Example 2.3. Ba4SiN4 has an ML-estimated index of refraction of 2.6.
Example 2.3. Pr2SO5 has an ML-estimated index of refraction of 1.9.
Example 2.3. Cs2Sr2Cr3O12 (space group P213) has an ML-estimated index of refraction of 1.8.
Example 2.3. Mn2V2S6.3O0.7 has an ML-estimated index of refraction of 3.2.
Example 2.3. CaGe2O7Zr (space group C2) has an ML-estimated index of refraction of 1.8.
Example 2.3. Br3CoH4N has an ML-estimated index of refraction of 1.8.